# ML estimates for materials that may not exist (not first-principles results)

We ran ML-r2SCAN+rVV10 with HSE06 band edges on a Cu3Au(111) coating on ThO2(110) and found that its n-type Schottky barrier height is 3.48 eV. We ran ML-DFT (PBEsol) on intermetallic Dy2Co2In (Pm-3) and found that its room-temperature resistivity is 86 μΩ cm.